Surrogate-model predictions for known or invented materials

When TlMgPO4 (P21) is calculated with ML-DFT-r2SCAN, the high-frequency dielectric constant ε∞ is 3.02.

When the MgTe2 (100)/orthorhombic CaSnO3 (010) interface is calculated with ML-r2SCAN+rVV10 with HSE06 band edges, the valence band offset (film relative to the substrate) is 3.15 eV.

When SnTaTeSe (P-3m1) is calculated with ML-DFT-HSE06, the predicted Eg is 0.00 eV.

We ran ML-r2SCAN+rVV10 on CaSr5Br12 (C2/m) and found that its formation energy from the elements is -2.38 eV per atom.

We ran ML-DFT-HSE06 on LaAl2Sn2O7(OH)2·H2O (Pnma) and found that its predicted Eg is 2.92 eV.

When In6Zn3Sc6Mg (Pmm2) is calculated with ML-DFT-r2SCAN, the G-modulus is 45.1 GPa.

When the TiO2 (110) (brookite structure)/CuZn (110) interface is calculated with ML-r2SCAN+rVV10 with HSE06 band edges, the Ec − EF at the interface is 0.39 eV.

When amorphous Se80Y20 oxide is calculated with an ML model of a learned potential, the dens. is 3.85 g/cm³.

We ran ML-r2SCAN+rVV10 on Ge7ZrO16(1 0 3) (I-4m2) and found that its surface energy σ is 1.31 J m⁻².

When the RbSmSe2 (10-11)/MgAs4 (100) interface is calculated with ML-r2SCAN+rVV10 with HSE06 band edges (remark: 4f levels left out), the valence band offset (film relative to the substrate) is -0.95 eV.

We ran ML-DFT-PBEsol on LaB2N2(0 0 1) (P4/mbm) and found that its vacuum work function is 2.64 eV.

When the (010) surface of Ba2Sr2Ca3 (P-1) is calculated with ML-RPBE, the Ead of O using RPBE is -2.63 eV.

We ran ML-RPBE on Ag3AsS4(1 1 0) (P-43n) and found that its Ead of H using RPBE is 0.34 eV.

We ran ML-DFT-r2SCAN on InRhRuTa (F-43m) and found that its predicted Eg is 0.00 eV.

We ran ML-DFT-r2SCAN on W2V2O9(10-11) (R-3c) and found that its surface energy σ is 1.04 J m⁻².

We ran ML-r2SCAN+rVV10 with HSE06 band edges on C2/m MgV2O6(001) on Fm-3m SrO(100), fit 2 and found that its valence band offset (film relative to the substrate) is -1.25 eV.